| Compound | Symmetry | Method | Rigidity modulus [GPa] |
|---|---|---|---|
| monoclinic N₄Nb₁₁ | C2/m | ML-GGA-PBEsol | 105 |
| tetragonal Au₂Pd₈Hg₃Cu₃Zr₈ | P4/mmm | ML-r²SCAN | 40.4 |
| trigonal AlNH₃AsO₄ | P3 | ML-r²SCAN+rVV10 | 23.4 |
| cubic Sc₃GeSb₄S₁₃ | F-43m | ML-r²SCAN+rVV10 | 17.3 |
| tetragonal Sr₃Ge₂O₇ | I4/mmm | ML-r²SCAN+rVV10 | 97 |
| tetragonal Co₃InAl₂Na₃ | P4/mbm | ML-r²SCAN | 21.4 |
| hexagonal Al₂N | P6₃/mmc | ML-r²SCAN | 86 |
| orthorhombic Cu₃Be₄Ca₂H₁₈O₁₈ | Pmmm | ML-r²SCAN+rVV10 | 34.6 |